crystal; space group; functional; effective hole mass [m0]
C2H10N2O8Bi2Ca2; C2/c; ML-r²SCAN+rVV10; 4.0
GeSiS3; P21/c; ML-r²SCAN+rVV10; 1.45
zirconium magnesium molybdate; Pna21; ML-DFT-r2SCAN; 14.0
C3H12N12O2; P-1; ML-r²SCAN+rVV10; 11.6
Cs8Ge6Os3RuPb6; C2; ML-r²SCAN+rVV10; 2.35
RhAgMg3Ca4F18; P212121; ML-DFT-r2SCAN; 37
Sr3SnNb8O24; P-1; ML-DFT-r2SCAN; 6.0
AgLuBaTe3; Cmcm; ML-r²SCAN+rVV10; 0.41
NH4CsF2; I41/amd; ML-DFT-r2SCAN; 6.0
samarium disulfide; Immm; ML-r²SCAN+rVV10; 0.68
Co4Cr3LaO12; I-42d; ML-r²SCAN+U; 7.9
VFeCdO6; P-31c; ML-r²SCAN+U; 3.05